1. Pt₂SbS₄ in I4₁/a: ML-r2SCAN+rVV10 bulk elastic modulus 98 GPa
2. Mn₂GeTaSe₆ in P3m1: ML-r2SCAN+rVV10 bulk elastic modulus 38 GPa
3. Sc4Nb6Ga3Ge3 in R-3m: ML-r²SCAN bulk elastic modulus 128 GPa
4. Ac₇O₁₂ in R-3: ML-r2SCAN+U bulk elastic modulus 102 GPa
5. Be₁₃Mn₂₅WSi₃₉ in P4: ML-r²SCAN bulk elastic modulus 202 GPa
6. Fe₁₂AlMg₂Er₂Li in Pnma: ML-r²SCAN bulk elastic modulus 98 GPa
7. ZnNiMn3O8 in R-3m: ML-r²SCAN bulk elastic modulus 131 GPa
8. HgFeNaRbBr₅F in P1: ML-r2SCAN+U bulk elastic modulus 15 GPa
9. Fe₁₂Mn₈Ca₂O₃₅ in P-1: ML-r2SCAN+U bulk elastic modulus 193 GPa
10. AcNaCs₇I₁₈Cl₃₅ in R3: ML-r2SCAN+rVV10 bulk elastic modulus 12 GPa
11. Ga₃Ti₆SmS₂O₂₀ in P-1: ML-r2SCAN+U bulk elastic modulus 128 GPa
12. Au₃Nb₅ in Cmmm: ML-r²SCAN bulk elastic modulus 184 GPa
13. W₂₁Mo₃Al₆Nb₇ in C2/m: ML-r²SCAN bulk elastic modulus 249 GPa
14. VSb3Se8 in R-3m: ML-r2SCAN+rVV10 bulk elastic modulus 33 GPa
15. CuDyMgTe₃ in Cmcm: ML-r2SCAN+rVV10 bulk elastic modulus 45 GPa
16. Al4Zn2Fe2PdRh in I4/mmm: ML-r²SCAN bulk elastic modulus 136 GPa